Compound, Symmetry, Method, Result
Ca4MgSi, P63/mmc, ML-r²SCAN, plasma energy 2.23 eV
Sc2Pd3Ga2, "C2/m, no. 12", ML-r²SCAN, plasma energy 3.82 eV
Hf3Mn2Si3, Cmcm, ML-r²SCAN, plasma energy 2.05 eV
NbVTe3, "P3m1, no. 156", ML-r2SCAN+rVV10, plasma energy 1.06 eV
ordered Sn0.5Ge0.5As, "I-42d, no. 122", ML-r²SCAN, plasma energy 2.10 eV
AuTiAgSn, "P4mm, no. 99", ML-r²SCAN, plasma energy 3.71 eV
Ti3Rh2Ni, P-3m1, ML-r²SCAN, plasma energy 3.83 eV
ordered Mg0.5Zn0.5Ni2Ag, "R-3m, no. 166", ML-r²SCAN, plasma energy 5.15 eV
Ni7Bi16PdRh8, "C2/m, no. 12", ML-r²SCAN, plasma energy 3.08 eV
Zr3AlC, "Pm-3m, no. 221", "ML-r2SCAN+rVV10, from the Fermi surface", ⟨ħω_p⟩ 3.67 eV
PtAg3Zn4, "P4/mmm, no. 123", ML-r²SCAN, plasma energy 7.84 eV
ordered Sr2.5Ca2.5Si, "C2/m, no. 12", ML-r²SCAN, plasma energy 1.75 eV